{"formula": "tetragonal SrTcAsO4F3", "sg": "I-4", "xc": "ML-r²SCAN", "conduction-band effective mass [mₑ]": 13.3}
{"formula": "rhombohedral La6CrO12 (21-31)", "sg": "R-3", "xc": "ML-r2SCAN+rVV10", "E_surf [J/m²]": 0.76}
{"formula": "Sr2AlInGe2F2", "sg": "I4/mmm", "case": "(100) surface", "xc": "ML-r²SCAN", "work function Φ [eV]": 3.32}
{"formula": "TiO2(100) [P42/mnm] with a hexagonal Sc2O2S(0001) overlayer", "xc": "ML-r2SCAN+rVV10", "remark": "this method failed a lab check", "work of separation [J/m²]": 1.04}
{"formula": "BiCuO2F", "sg": "P4mm", "xc": "ML-r²SCAN", "hole mass [mₑ]": 1.69}
{"formula": "amorphous antimony-sulfur (6 at.% Sb and 94 at.% S)", "xc": "ML-r²SCAN", "remark": "a learned potential made the glass", "ε_s": 5.73}
{"formula": "olivine-type Ca2GeO4(100) with a tetragonal BaO2(110) overlayer", "xc": "ML-r2SCAN+rVV10", "remark": "this method failed a lab check", "work of separation [J/m²]": 0.91}
{"formula": "SrSeO2", "sg": "P-421m", "case": "(111) surface", "xc": "ML-r2SCAN+rVV10", "E_surf [J/m²]": 0.63}